# Properties predicted by machine learning for known or invented materials (not simulated directly)

1. Dy2ZrS5 (Pnma), Cl on S's site: ML-HSE06 (remark: further charges may be stable; 4f levels left out) (+/0) level relative to the valence band maximum 2.0 eV